{"compound": "Zr2BeBO", "space_group": "R3m", "method": "ML-DFT (r2SCAN)", "ρ(300 K) [μΩ-cm]": 18}
{"compound": "BaAg2CaV2O8", "space_group": "P-3", "method": "ML-DFT (r2SCAN)", "high-frequency dielectric constant": 4.1}
{"compound": "LaAl0.25Sc0.75O3/KTaO3 on PbSnO3(001)", "method": "an ML model of a dielectric-dependent hybrid with spin–orbit coupling", "remark": "this method failed a lab check", "valence band offset ΔEv (positive if lower in KTaO₃) [eV]": -0.1}
{"compound": "Ge₀.₂₅Te₀.₂Se₀.₄₈S₀.₀₇ glass", "method": "an ML model of a learned potential", "dens. [g/cm³]": 4.2}
{"compound": "Na2SnO3", "space_group": "P63/mcm", "method": "ML-hybrid DFT (HSE06)", "predicted band gap Eg [eV]": 4.3}
{"compound": "TiCaN₂", "space_group": "I4̄2d", "method": "ML-GW (G0W0 from r²SCAN)", "predicted band gap Eg [eV]": 3.5}
{"compound": "Cu₂BiLaO₂S₂", "space_group": "P4mm", "method": "ML-HSEsol", "predicted band gap Eg [eV]": 1.4}
{"compound": "ordered Sr₀.₈Ba₀.₂Te", "space_group": "R3̄m", "method": "ML-DFT (r2SCAN)", "bulk modulus K [GPa]": 34}